Estimates, from a fitted model

For each compound: ML-estimated band gap [eV]; ML-estimated formation energy [eV/atom]; ML-estimated volume per atom [Å³ per atom]
V2KPS10 1.47 -0.71 23.2
Ni6S5Cl2 0.88 -0.59 15.88
Ga2GePbSe5.92S0.08 1.98 -0.57 26.1
K4Ag9Sb4Se12 1.60 -0.46 26.8
PbBr1.8Cl0.2 3.68 -1.00 29.8
Cs2Zn0.9Mg0.1Ge3S8 3.24 -0.89 27.6
Ba2Mn2Si5O14 4.72 -3.07 13.76
Cs0.2Rb0.8InSe2 2.53 -1.07 33.4
K2GeP2 (Ibam) 1.74 -0.49 28.4
Ba5In4Te4Se0.15S6.85 (No. 44) 2.14 -1.51 31.4
SrTa0.98I0.02NO2 2.16 -2.61 13.14
Gd2.4Bi0.6Y2Al3O12 4.88 -3.52 12.09
NiLiN2 0.87 -0.16 9.23
NaTi2Nb5O17 3.07 -2.92 12.27
AgAsSeO 1.60 -0.54 17.55
Tb4GaSbS8.9Se0.1 2.21 -1.74 22.0